Estimates, from a fitted model

For each compound: ML-estimated static dielectric constant; ML-estimated thermal conductivity [W/(m K)]; ML-estimated bulk modulus K [GPa]
Na3In2B3Si3S15: 9.0 1.4 30
Sr₂Ru₀.₅₆Fe₀.₄₄O₄: 18.8 2.2 130
PtICl: 6.6 2.4 20
K₃Ho₀.₉Pr₀.₁V₂O₈: 10.8 2.0 48
Sr₂EuNbO₆: 31.5 2.4 130
Be₀.₇₅Mg₀.₂₅O: 8.1 37 190
Ta₂Te₂S₉: 20.4 2.4 30
Ca₂Si₂ZnS₇: 10.1 1.4 50
ScSmS₃: 21.4 1.5 80
Ho₂Zr₀.₄Ti₁.₆O₇: 69 1.6 190
Sr₂LuNbO₆: 28.0 2.6 150
Na₂H₂MoO₅: 6.0 2.1 31
FK0.7Na0.3: 5.7 4.1 36
Sr₉As₄SO₆: 13.6 1.4 56
Fe₀.₉₂In₀.₀₈N: 23.1 18 170
NdCoSe₂O: 21.2 1.7 73
ErTiVO6: 17.5 3.1 140
CaTiS3: 78 1.0 71
Zn₂BClO₃: 5.9 3.8 69
Sc₀.₅₇Al₀.₄₃N: 29.2 10 200
TiSnS₄ [Pbcn, #60]: 51 1.7 43
Ba₄HoLa₃O₁₀: 28.7 1.0 90
SrHf(PbO3)3: 21.8 1.6 130
AlN5O14: 4.28 2.2 16
BH₉N₄: 4.26 2.9 15
CaSn₂(BiO₄)₂: 32.8 1.5 110
YbGaO₃: 17.9 6.0 190
CsNdMgSe3: 10.9 1.0 25
Mg₂Cu(BO₃)₂: 6.9 5.2 120
Li₂Eu₁.₄₃₅₅Sm₀.₀₁₄₅Ta₃O₁₀: 31.9 2.3 130
Sc₂MnH₂S₅: 12.3 2.8 48
Na₃Sr₂SnP₃O₁₃: 9.3 1.5 67